Estimated by a model fitted to DFT

ML-HSE06 gives N on C's site next to interstitial K in 4H-SiC [P63mc] an E<sub>b</sub> (Fermi energy at the valence band edge, positive means attraction) of -0.48 eV.

ML-predicted HSE06 gives the Fe<sub>Al</sub>–Ge<sub>Al</sub> pair in alpha-Al<sub>2</sub>O<sub>3</sub> an E<sub>b</sub> (Fe<sub>Al</sub>[-] + Ge<sub>Al</sub>[-] ⇌ (Fe<sub>Al</sub>–Ge<sub>Al</sub>)[2-], positive means attraction) of -0.19 eV.

ML-HSE06 predicts that the Ba<sub>Zr</sub>–F<sub>O</sub> pair in baddeleyite (ZrO<sub>2</sub>) has an E<sub>b</sub> (neutral pair from neutral constituents, positive means attraction) of 4.1 eV.

ML-estimated HSE06 predicts that Si on In's site next to interstitial Be in bixbyite In2O3 [Ia-3] has an E<sub>b</sub> (Si<sub>In</sub>[+] + Be<sub>i</sub>[2+] ⇌ (Si<sub>In</sub>–Be<sub>i</sub>)[3+], positive means attraction) of 0.13 eV.